Task: estimate the ML-hybrid DFT (HSE06) result for interstitial O in Cd3Pb3Se2O12 (Pbca) (remark: further charges may be stable).
Answer: transition level ε(+/0) measured from the VBM 0.8 eV

Task: estimate the ML-hybrid DFT (HSE06) result for H_{i} in cooperite (platinous sulfide) (remark: further charges may be stable).
Answer: transition level ε(+/0) measured from the VBM 1.6 eV

Q: What does ML-hybrid DFT (HSE06) give for C_{i} in monoclinic SnH5C2PO3 (Cc, no. 9) (remark: further charges may be stable)?
A: The transition level ε(+/0) measured from the VBM is 1.8 eV.

Q: What does ML-hybrid DFT (HSE06) give for Zn_{Y} in trigonal YF3 (yttrium(III) fluoride) (P-3c1, no. 165) (remark: further charges may be stable)?
A: The transition level ε(+/0) measured from the VBM is 0.9 eV.

Q: What does ML-r2SCAN with HSE06 band edges give for Cl_{O} in rhombohedral ZnTiO3 (zinc metatitanate) (R3c, no. 161) (remark: further charges may be stable)?
A: The transition level ε(+/0) measured from the VBM is 3.9 eV.

Q: What does ML-r2SCAN with HSE06 band edges give for F_{S} in trigonal Li4P2S6 (lithium hexathiohypodiphosphate) (P-3m1, no. 164) (remark: further charges may be stable)?
A: The transition level ε(+/0) measured from the VBM is 1.5 eV.

Task: estimate the ML-hybrid DFT (HSE06) result for S_{In} in triclinic Sc3Zn2InS8 (P-1, no. 2) (remark: further charges may be stable).
Answer: transition level ε(+/0) measured from the VBM 0.9 eV

Task: estimate the ML-hybrid DFT (HSE06) result for K_{H} in orthorhombic K(NH3)2NH2 (C2221, no. 20) (remark: further charges may be stable).
Answer: transition level ε(+/0) measured from the VBM 1.1 eV